ML-r2SCAN meta-GGA predicts that PrIn2Co2Cu6Sn [Pm] has a reflectance (450 nm) of 54 %.
ML-r2SCAN+rVV10 gives NiIrTe4 [P2/m] a reflectance (450 nm) of 53 %.